Machine-learning estimates (not first-principles results):

At the ML-HSE06 + SOC level, an InGaAs (81.25% In)/InGaP (87.5% In) heterostructure, strained to InP (001) (remark: this method failed a lab check) shows a valence-band offset (In0.8125Ga0.1875As minus In0.875Ga0.125P) of 0.49 eV.

At the ML-HSE06 + SOC level, a Ge/SiGe (12.5% Ge) heterostructure, strained to Si0.59375Ge0.40625 (001) (remark: this method failed a lab check) shows a valence-band offset (Ge minus Si0.875Ge0.125) of 0.78 eV.

According to ML-HSE06 + SOC, an InGaSb (18.75% In)/In0.25Al0.75As0.75Sb0.25 heterostructure, strained to GaSb (110) (remark: this method failed a lab check) has a valence-band offset (In0.1875Ga0.8125Sb minus In0.25Al0.75As0.75Sb0.25) of 0.68 eV.

At the ML-HSE06 + SOC level, an InAsSb (12.5% Sb)/GaAsSb (87.5% Sb) heterostructure, strained to GaSb (001) (remark: this method failed a lab check) shows a valence-band offset (InAs0.875Sb0.125 minus GaAs0.125Sb0.875) of -0.40 eV.

At the ML-HSE06 + SOC level, an Al0.6875Ga0.3125As0.4375P0.5625/InGaP (12.5% In) heterostructure, strained to GaAs (001) (remark: this method failed a lab check) shows a valence-band offset (Al0.6875Ga0.3125As0.4375P0.5625 minus In0.125Ga0.875P) of -0.23 eV.

According to ML-HSE06 + SOC, an In0.4375Ga0.5625As0.6875P0.3125/ZnSe heterostructure, strained to InP (001) (remark: this method failed a lab check) has a valence-band offset (In0.4375Ga0.5625As0.6875P0.3125 minus ZnSe) of 0.65 eV.

At the ML-HSE06 + SOC level, a Si0.3125Ge0.625Sn0.0625/GeSn (3.125% Sn) heterostructure, strained to Si (001) (remark: this method failed a lab check) shows a valence-band offset (Si0.3125Ge0.625Sn0.0625 minus Ge0.96875Sn0.03125) of -0.24 eV.

According to ML-HSE06 + SOC, CdS0.375Te0.625/ZnTe on CdSe0.625Te0.375(001) (remark: this method failed a lab check) has a valence-band offset (CdS0.375Te0.625 minus ZnTe) of -0.33 eV.

According to ML-HSE06 + SOC, a ZnSSe (68.75% Se)/InAlP (31.25% In) heterostructure, strained to ZnS (110) (remark: this method failed a lab check) has a valence-band offset (ZnS0.3125Se0.6875 minus In0.3125Al0.6875P) of -0.37 eV.

According to ML-HSE06 + SOC, an In0.8125Ga0.1875As0.5P0.5/Al0.625Ga0.375As0.5Sb0.5 heterostructure, strained to Ge (110) (remark: this method failed a lab check) has a valence-band offset (In0.8125Ga0.1875As0.5P0.5 minus Al0.625Ga0.375As0.5Sb0.5) of -0.34 eV.

According to ML-HSE06 + SOC, a ZnTe/In0.5Al0.5As0.0625P0.9375 heterostructure, strained to GaSb (110) (remark: this method failed a lab check) has a valence-band offset (ZnTe minus In0.5Al0.5As0.0625P0.9375) of 0.23 eV.

At the ML-HSE06 + SOC level, an InAsP (68.75% P)/AlGaSb (81.25% Al) heterostructure, strained to GaSb (110) (remark: this method failed a lab check) shows a valence-band offset (InAs0.3125P0.6875 minus Al0.8125Ga0.1875Sb) of -0.48 eV.

According to ML-HSE06 + SOC, a MgSSe (43.75% Se)/InAlAs (25% In) heterostructure, strained to GaAs (001) (remark: this method failed a lab check) has a valence-band offset (MgS0.5625Se0.4375 minus In0.25Al0.75As) of -1.89 eV.

At the ML-HSE06 + SOC level, a GaAsP (6.25% P)/AlAsSb (50% Sb) heterostructure, strained to InP (001) (remark: this method failed a lab check) shows a valence-band offset (GaAs0.9375P0.0625 minus AlAs0.5Sb0.5) of 0.22 eV.

At the ML-HSE06 + SOC level, an Al0.25Ga0.75As0.625P0.375/AlGaAs (31.25% Al) heterostructure, strained to GaAs (001) (remark: this method failed a lab check) shows a valence-band offset (Al0.25Ga0.75As0.625P0.375 minus Al0.3125Ga0.6875As) of -0.08 eV.

At the ML-HSE06 + SOC level, Al0.3125Ga0.6875As0.4375Sb0.5625/Zn0.5625Cd0.3125Mg0.125Se on Zn0.625Cd0.375Se(001) (remark: this method failed a lab check) shows a valence-band offset (Al0.3125Ga0.6875As0.4375Sb0.5625 minus Zn0.5625Cd0.3125Mg0.125Se) of 1.41 eV.

According to ML-HSE06 + SOC, a SiGe (31.25% Ge)/In0.3125Al0.5625Ga0.125P heterostructure, strained to Ge (110) (remark: this method failed a lab check) has a valence-band offset (Si0.6875Ge0.3125 minus In0.3125Al0.5625Ga0.125P) of 0.83 eV.

According to ML-HSE06 + SOC, an InGaAs (87.5% In)/In0.8125Al0.1875As0.8125Sb0.1875 heterostructure, strained to In0.125Al0.875Sb (001) (remark: this method failed a lab check) has a valence-band offset (In0.875Ga0.125As minus In0.8125Al0.1875As0.8125Sb0.1875) of -0.02 eV.

According to ML-HSE06 + SOC, In0.8125Ga0.1875As/In0.25Al0.625Ga0.125As0.375Sb0.625 on In0.8125Al0.1875P(001) (remark: this method failed a lab check) has a valence-band offset (In0.8125Ga0.1875As minus In0.25Al0.625Ga0.125As0.375Sb0.625) of -0.31 eV.

According to ML-HSE06 + SOC, an InGaAs (12.5% In)/Al0.5Ga0.5As0.625Sb0.375 heterostructure, strained to In0.125Al0.875As (001) (remark: this method failed a lab check) has a valence-band offset (In0.125Ga0.875As minus Al0.5Ga0.5As0.625Sb0.375) of -0.24 eV.

At the ML-HSE06 + SOC level, an InGaSb (6.25% In)/In0.6875Al0.3125As0.375Sb0.625 heterostructure, strained to GaSb (001) (remark: this method failed a lab check) shows a valence-band offset (In0.0625Ga0.9375Sb minus In0.6875Al0.3125As0.375Sb0.625) of 0.22 eV.

At the ML-HSE06 + SOC level, an AlAsSb (37.5% Sb)/Al0.6875Ga0.3125As0.875P0.125 heterostructure, strained to InP (001) (remark: this method failed a lab check) shows a valence-band offset (AlAs0.625Sb0.375 minus Al0.6875Ga0.3125As0.875P0.125) of 0.15 eV.

At the ML-HSE06 + SOC level, an AlGaN (68.75% Al)/In0.0625Al0.3125Ga0.625N heterostructure, strained to GaN (0001) (remark: this method failed a lab check) shows a valence-band offset (Al0.6875Ga0.3125N minus In0.0625Al0.3125Ga0.625N) of -0.25 eV.

At the ML-HSE06 + SOC level, Al0.5625Ga0.4375Sb/In0.875Al0.0625Ga0.0625As on InAs(001) (remark: this method failed a lab check) shows a valence-band offset (Al0.5625Ga0.4375Sb minus In0.875Al0.0625Ga0.0625As) of 0.40 eV.